{"compound": "HfTe2 contact to 1L GeS", "method": "ML-r2SCAN+rVV10", "unrelaxed work of separation [J/m²]": 0.3}
{"compound": "CuSnIrS4", "space_group": "Imma", "system": "(110) surface, from the bulk band edges", "method": "ML-DFT (r2SCAN)", "ionization energy [eV]": 5.4}
{"compound": "Mg2CdZnSe4", "space_group": "#121", "system": "neutral vacant Cd site, Cd-rich", "method": "ML-DFT (r2SCAN)", "defect formation energy [eV]": 4.1}
{"compound": "ZrC(100) contact to 1L Bi2Se3", "method": "ML-r2SCAN+rVV10", "unrelaxed work of separation [J/m²]": 0.6}